Si12H32Cl2CuO10 (P-1)
functional: ML-r2SCAN+rVV10
electron DOS effective mass: 13.8 m_0

C11H9ICl2O2 (P-1)
functional: ML-r2SCAN+rVV10
electron DOS effective mass: 6.1 m_0

PuTh2Np2IO12 (P21/m)
functional: ML-DFT (r2SCAN)
electron DOS effective mass: 9.3 m_0

YSi4SbSe3S9 (C222)
functional: ML-r2SCAN+rVV10
electron DOS effective mass: 2.38 m_0

Rb18Ti4O17 (P-1)
functional: ML-DFT (r2SCAN)
electron DOS effective mass: 0.56 m_0

CsTiBiS4 (Pmmn)
functional: ML-r2SCAN+rVV10
electron DOS effective mass: 2.8 m_0

KReO4 (I41/amd)
functional: ML-DFT (r2SCAN)
electron DOS effective mass: 3.4 m_0

C6H8ClCuN2 (C2/c)
functional: ML-r2SCAN+rVV10
electron DOS effective mass: 6.3 m_0

Rb2Pu2C2N5O5 (P1)
functional: ML-DFT (r2SCAN)
electron DOS effective mass: 10.9 m_0

Al2GeO5 (P-1)
functional: ML-DFT (r2SCAN)
electron DOS effective mass: 0.43 m_0

BiIrBr6 (C2)
functional: ML-r2SCAN+rVV10
electron DOS effective mass: 2.08 m_0

K3TiO4 (I4/mmm)
functional: ML-DFT (r2SCAN)
electron DOS effective mass: 6.6 m_0